amorphous Fe–Co–B–C (73 at.% Fe, 5 at.% Co, 12 at.% B and 10 at.% C); ML-r2SCAN meta-GGA (remark: a learned potential made the glass); formation energy 0.12 eV/atom
TaO2I [Pnma]; ML-r2SCAN meta-GGA; electronic dielectric permittivity εel (r2SCAN meta-GGA) 5.71
CuPN2(101)/Li2Te(111) heterojunction; ML-r2SCAN+rVV10 with HSE06 band edges; hole barrier from CuPN2 into Li2Te -0.55 eV
In4Mg3Ga [Pmc21], (012) surface; ML-r2SCAN meta-GGA; specific surface energy 0.52 J m⁻²
GaRhO3 [Pnma], (100) surface; ML-r2SCAN meta-GGA; specific surface energy 1.48 J m⁻²
Ba impurity in Mo at T = 900 K; ML-r2SCAN meta-GGA; free energy change per solute atom on segregation from the bulk to grain boundaries -2.49 eV
Ta3Au deposited on ZnO(0001); ML-r2SCAN meta-GGA; interfacial energy -1.68 J m⁻²
Pt2B(10-10)/NiTe2(0001) stack; ML-r2SCAN+rVV10 (remark: this method failed a lab check); work of separation W_sep 1.56 J m⁻²